Values estimated by a neural network.

With ML-DFT-HSE06, we obtain for a (101)-oriented surface of Si₄H₆Mn₂O₆ (P2₁/c) (from the bulk band edges) an ionisation energy of 5.99 eV. Calculations on copper dissolved at low concentration in Zr (P6/mmm) with ML-DFT-r2SCAN yield a ΔH_sol (elemental solute reference) of 0.56 eV. With ML-DFT-r2SCAN, we obtain for MnLaSi (P4/nmm) a plasma frequency ω_p of 1.11 eV. With ML-DFT-r2SCAN, we obtain for RuIrZn₄O₈ (P4₂/mmc) a heat of formation of -1.29 eV atom⁻¹. With ML-r²SCAN+rVV10, we obtain for SrSnO₃ (001) covered by Re (0001) (remark: this method failed a lab check) a work of separation of 2.44 J m-2. With ML-DFT-r2SCAN, we obtain for Pb₂Si₇Br (P2₁3) an electronic contribution to the dielectric constant from r2SCAN of 13.4. With an ML model of a dielectric-dependent hybrid+SOC, we obtain for the junction between KNbO₃ and Sr₀.₅Pb₀.₅Sn₀.₅Ti₀.₅O₃, coherently strained to (001)-oriented AgNbO₃ (remark: this method failed a lab check) a valence band offset ΔE_v (positive if lower in the second layer) of -0.88 eV. With ML-r²SCAN+rVV10, we obtain for non-crystalline (SiO₂)₀.₅₀₃(HfO₂)₀.₄₇₂(Al₂O₃)₀.₀₂₆ (remark: a learned potential made the glass) an elastic modulus (E) of 91 GPa. With ML-HSE06+SOC, we obtain for the junction between AlAs and GaSb₀.₃₁₂₅As₀.₆₈₇₅, coherently strained to (001)-oriented AlAs₀.₆₈₇₅P₀.₃₁₂₅ (remark: this method failed a lab check) a conduction band offset ΔE_c (positive if lower in the first layer) of 0.11 eV. With ML-r²SCAN and r²SCAN+rVV10, we obtain for RbAuBr4 (C2/c) a total (electronic + ionic) dielectric constant of 5.89. With ML-r²SCANh, we obtain for Mg₃Ca₃Ge₂O₈ (Pmn2₁) (remark: without LO-TO splitting) a highest optical phonon frequency at Γ of 716 1/cm. Calculations on Mo₂V₂Sr₄Ra₃O₁₈ (P2₁/c) with ML-DFT-r2SCAN yield a total (electronic + ionic) dielectric constant of 15.1. With ML-DFT-r2SCAN, we obtain for GaNb3O6 (Immm) an estimated E_g of 0.00 eV. With ML-DFT-r2SCAN, we obtain for Li₃GdC₃O₉ (Ama2) (calculated at 300 K) a lattice contribution to thermal conductivity in the isotopically pure limit of 2.08 W/m·K. With ML-DFT-r2SCAN, we obtain for Mg₄B₆O₁₂Se (I-43m) a total (electronic + ionic) dielectric constant of 7.3. Calculations on a pair of In_Sc and Sc_In antisite defects in ScIn₃S₆ (R-3) (charge: 0) with ML-r²SCAN+rVV10 yield a defect formation energy E_form of a closely spaced antisite pair of 0.01 eV.